# Neural-network predictions for possibly hypothetical materials (not calculations)

formula	method	density [g/cm³]
a-La₀.₄Si₀.₃₆Ta₀.₂₄O₁.₉₂	an ML model of a learned potential	5.44